ML estimates for real and hypothetical materials

We ran ML-r2SCAN meta-GGA on intermetallic Zn₂IrAg₅ in P1 and found that its σ_abs/V for a small spherical nanoparticle in water at λ = 400–700 nm is 20.0 μm²/μm³.
When RhAu5Ge2 in Immm is calculated with ML-r2SCAN meta-GGA, the σ_abs/V for a small spherical nanoparticle in water at λ = 400–700 nm is 16.5 μm²/μm³.
When Sc3AlCN in P-3m1 is calculated with ML-r2SCAN meta-GGA, the σ_abs/V for a small spherical nanoparticle in water at λ = 400–700 nm is 23.5 μm²/μm³.
When intermetallic CaAu₉Al₃ in C2/m is calculated with ML-r2SCAN meta-GGA, the σ_abs/V for a small spherical nanoparticle in water at λ = 400–700 nm is 20.7 μm²/μm³.
When Ti3Pd2Ge3 in Cmcm is calculated with ML-r2SCAN meta-GGA, the σ_abs/V for a small spherical nanoparticle in water at λ = 400–700 nm is 14.2 μm²/μm³.
When Sc₂Sn₂BRu₂Au in F-43m is calculated with ML-r2SCAN meta-GGA, the σ_abs/V for a small spherical nanoparticle in water at λ = 400–700 nm is 12.5 μm²/μm³.
We ran ML-r2SCAN meta-GGA on Zr3ScZnPt in Imm2 and found that its σ_abs/V for a small spherical nanoparticle in water at λ = 400–700 nm is 16.3 μm²/μm³.
When Na₁₄Al₂Ge₇BPd₇ in R-3m is calculated with ML-r2SCAN meta-GGA, the σ_abs/V for a small spherical nanoparticle in water at λ = 400–700 nm is 22.9 μm²/μm³.